Calculated results with some random noise added

Formula, System, Method, Result
zincblende SiGe, "O in an interstitial position adjacent to Si-site Ga (O_{i}–Ga_{Si}), ordered arrangement of the alloy atoms", approximate HSE06, "binding energy (Fermi energy at the conduction band edge, energy cost of separating the pair) -0.12 eV"
4H-SiC, Si-site Sc adjacent to C-site O (ScSi–OC), approximate HSE06, (-1/0) defect level above the top of the valence band 2.24 eV